Estimates only: a machine-learned model predicted what each named method would give, and no value below is a calculation or measurement. Some random noise has been added.

Turning to wolframite-structured MgWO<sub>4</sub> (010) coated with Ir (111), with S at 2/3 monolayer coverage at the boundary (remark: this method failed a lab check: a work of adhesion's change between two substrates), the surrogate r2SCAN+rVV10 work of separation after relaxation amounts to 0.50 J/m².
Turning to an interface holding S at 4.2 atoms per nm² between Ag (111) and CrB-structured TaB (101) (remark: not checked against measurements), the surrogate DFT (r2SCAN) impurity-modified work of separation amounts to 0.5 J/m².
We report the surrogate r2SCAN+rVV10 relaxed work of separation (cost per unit area of detaching the film, with the impurity on the more favourable face) for Sn (100) on ruthenium diboride-structured RuB<sub>2</sub> (210) with an amount of Ti equivalent to 0.33 ML trapped beneath the film (remark: this method has passed no lab check, and failed one on pairs that react) as 2.4 J/m².
The entry for Ag (111)/pseudobrookite-structured Ta<sub>3</sub>N<sub>5</sub> (110) with Zr at 0.44 monolayer coverage between film and substrate (remark: this method failed its lab check) records the surrogate r2SCAN+rVV10 film-substrate work of separation (including relaxation, with the impurity remaining on the surface where it is more stable) as about 2.1 J/m².
Density functional theory with surrogate r2SCAN+rVV10 puts the relaxed work of separation (cost per unit area of detaching the film, with the impurity on the more favourable face) for the interface between In (101) and TaN (110) (rock salt type) containing B at 0.64 monolayer coverage (remark: this method has passed no lab check, and failed one on pairs that react) at 1.7 J/m².
For the RuAl (110)/Re-terminated rhenium diboride-structured ReB<sub>2</sub> (0001) stack with an amount of Cr equivalent to 3/4 ML between the layers (remark: this method has passed no lab check, and failed one on pairs that react), the relaxed work of adhesion expected from surrogate r2SCAN+rVV10 is 4.6 J/m².
Estimated relaxed work of adhesion for a layer of Ag (111) on a substrate of matlockite-structured LaOBr (001) with 0.96 ML of S sandwiched between them (remark: this method failed a lab check: a work of adhesion's change between two substrates) (surrogate r2SCAN+rVV10): about 0.43 J/m².
When the Mo (110)/X1 oxyorthosilicate-structured La<sub>2</sub>SiO<sub>5</sub> (100) interface after the addition of Ti at 8.6 atoms per nm² (remark: this method failed a lab check: a work of adhesion's change between two substrates) is treated with surrogate r2SCAN+rVV10, the separation energy per unit area (after relaxation, impurity kept on the side that minimizes the energy) is about 1.6 J/m².
